Estimated by a model fitted to DFT

Task: estimate the ML-r2SCAN meta-GGA result for diffusion of Si-site Sr via Si vacancies in 4H-silicon carbide (net charge 0).
Answer: migration barrier 4.76 eV

Task: estimate the surrogate r2SCAN meta-GGA result for Bi hopping between interstitial positions in polar orthorhombic hafnia (net charge +5).
Answer: migration barrier 2.54 eV

Q: What does estimated HSE06 hybrid DFT give for Ta on Zr's site next to interstitial N in monoclinic ZrO2 in P21/c (remark: shallow levels aren't counted)?
A: The transition level above valence band (+4/+3) is 1.09 eV.